| Formula | Space group | Functional | non-SOC r2SCAN band gap [eV] |
|---|---|---|---|
| C2H7O2N3 | P-1 | ML-DFT (r2SCAN) | 4.13 |